Learned estimates of DFT results (not calculations):

ML-DFT (r2SCAN) gives AlGaSb2(001) with a V3Si overlayer an interfacial energy of 1.18 J/m2.
ML-r2SCAN+rVV10 gives Ru(0001) on a Ta-terminated Ta2N(10−11) substrate (remark: this method failed a lab check) a work of separation of 5.32 J/m2.
ML-DFT (r2SCAN) predicts that the (2-11) surface of Y3Hf6Ga5C3N [P1] has a surface energy σ of 1.72 J/m2.
ML-DFT (r2SCAN) gives the (120) surface of Ca4ZnS5 [I4] an ionisation energy of 5.14 eV.
ML-OFR2 predicts that TaW3Mo4 [Pmmm, orthorhombic] has a G-modulus of 137 GPa.
ML-r2SCAN+rVV10 predicts that Y18Te3P16 [P6/mmm, hexagonal] has an average linear thermal expansion coefficient at room temperature of 9.5 10⁻⁶/K.
ML-DFT (r2SCAN) predicts that a dilute Pt solute in Ru [P63/mmc] has an enthalpy of solution from the pure element of 0.10 eV.
ML-DFT (r2SCAN) gives amorphous Ti37Mg35Si21Ta7 oxide (remark: a learned potential made the glass) a formation energy E_f of -2.98 eV per atom.
ML-DFT (r2SCAN) predicts that amorphous Fe0.37Co0.09Si0.08B0.46 (remark: a learned potential made the glass) has a ρ of 6.42 g cm⁻³.
ML-r2SCAN+U gives Va_Sb⁰ in SbVO3 [Pnma, orthorhombic] (Sb-rich regime) a formation energy E_f of 1.08 eV.
ML-r2SCAN+rVV10 gives Rb3YAc2Te6 [C2/m] a valence-band hole effective mass of 0.78 mₑ.
ML-hybrid DFT (HSE06) gives K10Gd3Ga2I6Cl18 [P4/mnc] an electronic contribution to the dielectric constant of 2.97.